Compound & Symmetry & Theory & Bulk modulus B [GPa] \\
\hline
LaY$_{3}$Sb$_{4}$ & Pm-3m, no. 221 & ML-r2SCAN meta-GGA & 61 \\
Li$_{6}$Ni$_{9}$(PO$_{4}$)$_{8}$ & P-1, no. 2 & ML-r²SCAN+U+rVV10 & 104 \\
C$_{7}$H$_{3}$Cl$_{2}$NO$_{4}$ & P-1, no. 2 & ML-r²SCAN+rVV10 & 14.6 \\
Ru$_{3}$PdGa$_{4}$ & Pmmm, no. 47 & ML-r²SCAN+rVV10 & 217 \\
SrMg$_{2}$O$_{3}$ & Cmcm, no. 63 & ML-r2SCAN meta-GGA & 109 \\
BrZn2AlS4 & C2/m & ML-r²SCAN+rVV10 & 34.2 \\
Rb2CaBr4 & I4/mmm & ML-r²SCAN+rVV10 & 18.3 \\
Sr2CaV7B2 & R-3m & ML-r2SCAN meta-GGA & 59 \\
Sc$_{2}$In$_{2}$Ni$_{2}$Sb$_{5}$ & P-4m2, no. 115 & ML-r2SCAN meta-GGA & 74 \\
La$_{6}$Ir$_{3}$O & Cmc2$_{1}$, no. 36 & ML-DFT (PBEsol) & 60 \\
Zr$_{8}$Si$_{8}$PtRh & Pmc2$_{1}$, no. 26 & ML-r2SCAN meta-GGA & 155 \\
CeTeSe & P6$_{3}$/mmc, no. 194 & ML-r²SCAN+D4 & 55 \\